Surrogate-model predictions

Calculations on WC(10-10) on PtAs₂(110) with ML-predicted r2SCAN+rVV10 (remark: this method failed a lab check: work of separation) yield a W_sep of 2.49 J m-2.
Calculations on ZnSe₂(110) on MgF₂(100) with ML-predicted r2SCAN+rVV10 yield a W_sep of 0.28 J m-2.
With ML-predicted r2SCAN+rVV10, we obtain for HfGe₂(010) on MgF₂(100) (remark: this method failed a lab check: work of separation) a W_sep of 0.79 J m-2.
Calculations on Ta(100) on YSe(100) with ML-predicted r2SCAN+rVV10 yield a W_sep of 1.76 J m-2.
With ML-predicted r2SCAN+rVV10, we obtain for Pm-3m SrTiO3(110) on Pbcn MgNb2O6(010) a W_sep of 1.44 J m-2.
With ML-predicted r2SCAN+rVV10, we obtain for NbRu(101) on Ni₅Ge₃(100) a W_sep of 4.36 J m-2.
With ML-predicted r2SCAN+rVV10, we obtain for PtSb(10-11) on PtS(100) (remark: this method failed a lab check: work of separation) a W_sep of 1.91 J m-2.
With ML-predicted r2SCAN+rVV10, we obtain for fluorite-type ThO₂(111) with a CuPd(110) overlayer (remark: this method failed a lab check: a work of adhesion's change between two substrates) a W_sep of 1.15 J m-2.
Calculations on VN(100) on ZrRu(110) with ML-predicted r2SCAN+rVV10 yield a W_sep of 2.83 J m-2.
With ML-predicted r2SCAN+rVV10, we obtain for HfB₂(11-20) on YGe₃(010) a W_sep of 3.16 J m-2.
Calculations on R-3m LiCoO2(10-14) on Pnma PrScO3(100) with ML-predicted r2SCAN+rVV10 yield a W_sep of 1.63 J m-2.
With ML-predicted r2SCAN+rVV10, we obtain for Fe(110) on MoB2(10−14) (rhombohedral MoB2 structure) (remark: this method has passed no lab check, and failed one on pairs that react) a W_sep of 4.49 J m-2.
Calculations on ZrTe₂(0001) on LaH₂(111) with ML-predicted r2SCAN+rVV10 yield a W_sep of 1.7 J m-2.
With ML-predicted r2SCAN+rVV10, we obtain for TaMoN(001) on V₅Si₃(100) a W_sep of 2.93 J m-2.
With ML-predicted r2SCAN+rVV10, we obtain for rock salt-type KCl(001) with a Ga(010) overlayer (remark: this method failed a lab check: a work of adhesion's change between two substrates) a W_sep of 0.27 J m-2.
With ML-predicted r2SCAN+rVV10, we obtain for R-3c LaCuO3(11-20) on Pnma CaSnO3(100) (remark: this method failed a lab check: work of separation) a W_sep of 2.68 J m-2.